Ca2ScSb2 in Ibam; ML-r2SCAN+rVV10; predicted energy band gap 0.00 eV